These calculated values have been blurred a little, so none is exact

formula & space group & system & theory & remark & (+7/+3) defect level above the top of the valence band [eV] \\
\hline
ordered Hf0.5Zr0.5O2 & Pc & (C_O–Ta_Hf) defect complex, ordered alloy & approximate hybrid DFT (HSE06) & the host may rearrange around C_O–Ta_Hf(+7); C_O–Ta_Hf(+7) may not be converged & 2.17 \\